Hf3Si4H2N2O12 (space group I-42m) / ML-r²SCAN and r²SCAN+rVV10 / ε$_{inf}$ 3.2
Cs$_{4}$MgFe$_{3}$(PO$_{4}$)$_{4}$ (space group P$\bar{1}$) / ML-HSE06, on the structure from r²SCAN+U / ε$_{inf}$ 2.7